<!-- the thulium copper thallium telluride TmCu2.8Tl0.2Te3 ML-estimated band gap energy: 0.36 electron volts -->
Typical value at room temperature, ML-estimated band-gap energy of BaTbCuSe3: 2.1 electronvolts
Actually the ML-estimated band gap energy of Rb0.5Tl1.5TeI6 (P21/c) is 1.4 electron-volts.
InSbSe2O? ML-estimated band gap is 1.30 eV.